Within ML-HSE06 + SOC, In0.9375Al0.0625P/In0.125Al0.875Sb on GaAs0.8125Sb0.1875(001) is found to have a predicted band gap of In0.125Al0.875Sb of 0.74 eV.
Within ML-r²SCAN, rhombohedral TiNb(AsO4)3 in R3c is found to have a highest longitudinal piezoelectric coefficient g of 18 mV m/N.
hexagonal Ga3CoRe3Sn2Pt in P63mc was studied in ML-r²SCAN, where its T_vis of a 10 nm film equals 24.6 %.
Within ML-r²SCAN, hexagonal Ba2AgAuP2 in P-6m2 is found to have an interband ε_2 at 0.75 eV of 3.72.
Within ML-r²SCAN, triclinic Al2O(PO4) in P-1 (T = 300 K) is found to have a median phonon MFP for thermal transport of 40 nm.
Within ML-r²SCAN, orthorhombic YTeGa2 in Cmcm is found to have an interband ε_2 averaged over 800–2500 nm of 19.7.
tetragonal Sr2CuCrO3S in P4/nmm was studied in ML-r²SCAN shifted to the HSE06 gap, where its photovoltaic efficiency limit of a 0.5 μm film from direct optical transitions equals 3.8 %.
orthorhombic Y3Sc3Ti8B6C8 in Fmm2 was studied in ML-r²SCAN, where its interband ε_2 at 0.75 eV equals 23.9.
monoclinic ZnSnTe9O in C2/m was studied in ML-r²SCAN, where its interband ε_2 at 1.25 eV equals 36.4.
Within ML-r²SCAN, UCo5Sn in Pnma is found to have a P(E_F) of -48 %.
Within ML-r²SCAN + SOC, monoclinic Tl2LaBiS4 in P2/m is found to have a spin-splitting strength α in the conduction band of 0.0000 eV Å.
trigonal RbYSrO3 in P-3m1 was studied in ML-r²SCAN shifted to the HSE06 gap, where its direct-transition absorption coefficient α(589 nm) equals 0.0 per μm.